Machine-learning estimates, not calculations

Within ML-predicted HSE06 hybrid DFT, interstitial Sb (Sb_i) diffusion in orthorhombic YF3 (+3 charge state) is found to have a migration barrier of 1.72 eV.

Within estimated HSE06 hybrid DFT, Zr migration by the interstitial mechanism in CdTe (space group F-43m) (zinc-blende, charge +2) is found to have a migration barrier of 1.21 eV.

Interstitial Ni (Ni_i) diffusion in 4H-SiC (+2 charge state) was studied in ML-estimated HSE06 hybrid DFT, where its migration barrier equals 2.33 eV.

Within ML-r2SCAN meta-GGA, diffusion of C-site Ga via C vacancies in diamond-cubic C (neutral) is found to have a migration barrier of 9.04 eV.

Within estimated r2SCAN meta-GGA, interstitial Co (Co_i) diffusion in rutile TiO2 (+2 charge state) is found to have a migration barrier of 0.7 eV.

Within ML-HSE06 hybrid DFT, interstitial Co (Co_i) diffusion in zinc-blende GaSb (+2 charge state) is found to have a migration barrier of 0.54 eV.

Within ML-estimated HSE06 hybrid DFT, diffusion of Si-site Sr via Si vacancies in diamond-cubic Si (+2 charge state) is found to have a migration barrier of 2.27 eV.

Within ML-predicted r2SCAN meta-GGA, interstitial In (In_i) diffusion in wurtzite ZnO (+3 charge state) is found to have a migration barrier of 1.08 eV.

Within surrogate r2SCAN meta-GGA, interstitial Mo (Mo_i) diffusion in corundum Al2O3 (+1 charge state) is found to have a migration barrier of 3.01 eV.

Sn migration by the vacancy mechanism in Ge (space group Fd-3m) (diamond-cubic, on Ge's site, paired with a vacancy of Ge, charge 0) was studied in ML-estimated r2SCAN meta-GGA, where its migration barrier equals 1.12 eV.

Interstitial La (La_i) diffusion in ordered zinc-blende Si0.5Ge0.5 (+3 charge state) was studied in ML-predicted r2SCAN meta-GGA, where its migration barrier equals 1.59 eV.

Interstitial vanadium diffusion in wurtzite BeO (+5 charge state) was studied in surrogate r2SCAN meta-GGA, where its migration barrier equals 2.8 eV.

Within surrogate r2SCAN meta-GGA, interstitial Ga (Ga_i) diffusion in zinc-blende InP (-1 charge state) is found to have a migration barrier of 0.98 eV.

Ge migration by the vacancy mechanism in CaF2 (space group Fm-3m) (fluorite-type, on Ca's site, paired with a vacancy of Ca, charge -2) was studied in ML-predicted HSE06 hybrid DFT, where its migration barrier equals 1.72 eV.

Within ML-estimated HSE06 hybrid DFT, interstitial La (La_i) diffusion in garnet Al5Y3O12 (+3 charge state) is found to have a migration barrier of 1.51 eV.

Diffusion of As-site Cl via As vacancies in zinc-blende GaAs (+1 charge state) was studied in surrogate HSE06 hybrid DFT, where its migration barrier equals 2.6 eV.

Interstitial Mn (Mn_i) diffusion in zircon-type HfSiO4 (+2 charge state) was studied in estimated r2SCAN meta-GGA, where its migration barrier equals 0.34 eV.

Within ML-predicted HSE06 hybrid DFT, diffusion of Zn-site Nb via Zn vacancies in zinc-blende ZnSe (-1 charge state) is found to have a migration barrier of 1.71 eV.

Within ML-estimated r2SCAN meta-GGA, Na migration by the vacancy mechanism in Ir (space group Fm-3m) (fcc, on Ir's site, paired with a vacancy of Ir) is found to have a migration barrier of 2.46 eV.

Within ML-predicted r2SCAN meta-GGA, interstitial I (I_i) diffusion in orthorhombic Si2N2O (+3 charge state) is found to have a migration barrier of 1.06 eV.

Interstitial Co (Co_i) diffusion in rhombohedral TaLiO3 (+3 charge state) was studied in ML-r2SCAN meta-GGA, where its migration barrier equals 2.13 eV.

Interstitial Ga (Ga_i) diffusion in rhombohedral AlLaO3 (+1 charge state) was studied in ML-HSE06 hybrid DFT, where its migration barrier equals 1.26 eV.

Within ML-predicted HSE06 hybrid DFT, interstitial Te (Te_i) diffusion in ordered crystalline ZnGaInO4 (+2 charge state) is found to have a migration barrier of 1.08 eV.

Diffusion of Zr-site Ru via Zr vacancies in rock-salt ZrN was studied in ML-predicted r2SCAN meta-GGA, where its migration barrier equals 3.78 eV.